Formula, Space group, Case, Method, Result
Ti₃WN₆, Cmc2₁, "(001) facet, from the bulk band edges", ML-r²SCAN, ionisation energy 6.15 eV
C impurity in HCP Co at T = 550 K, -, -, ML-r²SCAN, grain-boundary segregation free energy ΔG_seg -0.56 eV